Machine-learning estimates, not calculations

| compound | method | remark | W_sep [J/m²] |
|---|---|---|---|
| monoclinic ZnSiO3 (100) covered by B2 TbMg (111) | ML-predicted r²SCAN+rVV10 | this method failed a lab check: work of separation | 2.99 |
| I4/mmm WSi2(110) on Pm-3m AuZn(111) | ML-predicted r²SCAN+rVV10 | - | 2.72 |
| cubic YPd3 (110) covered by cubic NbO (110) | ML-predicted r²SCAN+rVV10 | - | 3.39 |
| SrF2 (110) (fluorite structure) with an AgMg (110) overlayer | ML-predicted r²SCAN+rVV10 | this method failed a lab check: a work of adhesion's change between two substrates | 0.54 |
| fcc Co (111) covered by CsCl-type TmTl (100) | ML-predicted r²SCAN+rVV10 | - | 3.37 |
| TiAl(101) on Ga-ended Ti2GaC(0001) (211 MAX structure) | ML-predicted r²SCAN+rVV10 | this method has passed no lab check, and failed one on pairs that react | 3.27 |
| V-terminated V2AlC (0001) (211 MAX structure) with a La (001) overlayer | ML-predicted r²SCAN+rVV10 | this method has passed no lab check, and failed one on pairs that react | 2.83 |
| fcc Co (111) covered by tetragonal Ta2Ni (101) | ML-predicted r²SCAN+rVV10 | - | 4.56 |
| bcc Ta (110) covered by orthorhombic FeAl3Si2 (110) | ML-predicted r²SCAN+rVV10 | - | 3.81 |
| tetragonal Ti5Te4 (110) covered by tetragonal Fe2B (001) | ML-predicted r²SCAN+rVV10 | - | 2.1 |
| cubic CaO (100) covered by cubic V3Sn (100) | ML-predicted r²SCAN+rVV10 | this method failed a lab check: work of separation | 1.72 |
| rutile RuO2 (101) covered by cubic HfN (100) | ML-predicted r²SCAN+rVV10 | - | 3.57 |
| cubic MnSe (100) covered by tetragonal Sr3Ti2O7 (001) | ML-predicted r²SCAN+rVV10 | - | 1.22 |
| TiAl-terminated Ti3AlC (001) (antiperovskite structure) with a Sn (100) overlayer | ML-predicted r²SCAN+rVV10 | this method has passed no lab check, and failed one on pairs that react | 2.12 |
| P42/mnm RuO2(110) on Fm-3m Pb(100) | ML-predicted r²SCAN+rVV10 | - | 1.37 |
| fcc Pb (111) covered by tetragonal TiGa3 (112) | ML-predicted r²SCAN+rVV10 | - | 1.37 |